We used a machine-learned model to estimate what the named method would give for every value below; these are not calculations or measurements. Some random noise has been added.

The binding energy (energy released when two neutral defects form a neutral pair) obtained with ML-estimated HSE06 for a pair of adjacent defects in SiGe (F-43m) comprising Cu occupying one Si site and the Na_Si substitutional defect is 0.9 eV.
Next is interstitial Cu at the Si(001) face beneath a layer of ZrRh3 (remark: an idealized interface), where ML-estimated r2SCAN puts the segregation energy (minimum dopant energy over interface sites minus its energy within the semiconductor) at -1.1 eV.
ML-estimated HSE06 | β-Si3N4 with Se on the N sublattice sitting right next to a single Y atom replacing Si | pair binding strength (energy by which the neutral pair lies below its separate neutral constituents) | 5.9 eV
At the ML-estimated r2SCAN level, the relaxed work of separation for Ta(110) in contact with Sr-ended SrHfO3(101) (orthorhombic perovskite structure) across an interface containing a sheet density of 6.0e14 Si atoms per cm² (remark: not checked against measurements) is about 1.3 J/m2.
Using ML-estimated HSE06, we find that the defect-pair binding energy (all species neutral, positive for attraction) for a pair of adjacent defects in SiGe (F-43m) comprising an interstitial S atom and Ta on the Si sublattice is 2.3 eV.
ML-estimated HSE06 predicts the pair binding strength (energy by which the neutral pair lies below its separate neutral constituents) for substitutional Co with a single O interstitial as its nearest neighbour in Si to be 0.2 eV.
